Estimates, from a fitted model

# ML-estimated bandgap [eV]; ML-estimated bulk modulus K [GPa]; ML-estimated static dielectric constant; ML-estimated highest optical phonon frequency [cm⁻¹]; ML-estimated Debye temperature [K]
Na0.8Zr0.7Ti0.3Bi0.2O3 = 3.15 116 42 783 470
Ce8Bi0.06Sb1.94S15 = 1.94 61 22 320 270
Y2Se3 = 2.22 55 14 224 250
CuLa0.84In0.16S2 = 1.97 72 18 332 300
Ba0.5Sr0.5Ta2V2O11 = 2.43 74 26 1012 350
Ba(ZnN)2 = 1.42 90 31 507 360
Ca2Ba0.06Zn0.94N2 (I4/mmm, #139) = 1.63 83 14 701 440
Zn5In2Se8 = 2.12 46.9 10 229 230